ML estimates for materials that may not exist (not simulated directly)

ML-r²SCAN run on Be2GaAl5C2N10 (P2_1), (102) surface finished: surface energy σ = 1.7 J/m2
ML-r2SCAN with HSE06 band edges run on AlSb(110)/PtAl2 interface (remark: this method failed a lab check) finished: electron barrier height = 0.9 eV
ML-r2SCAN+rVV10 run on amorphous Ta58Lu42 oxide (remark: a learned potential made the glass) finished: density ρ = 8.5 g/cm3
ML-r²SCAN run on Sr3Sm2CoN2O5 (P1) finished: m_h* = 7 m_0
an ML model of the study of a defect (r2SCAN+rVV10, against HSE06's band edges) run on MoSe2 (R3m), interstitial Li (remark: further charges may be stable) finished: ΔH_f of the defect at E_F = E_VBM + E_g/2 in its most favorable growth limit = 0.9 eV
ML-r²SCAN run on MgZn(CN2)2 (I212121) finished: static dielectric constant ε_0 = 6.3
ML-r2SCAN+rVV10 run on a-Hf0.49Y0.29Si0.22O1.86 (remark: a learned potential made the glass) finished: energy of formation from the elements = -3.6 eV atom⁻¹
ML-HSE06 run on Ti3Ge2Pb2CO16 (Pc) finished: predicted band gap = 2.6 eV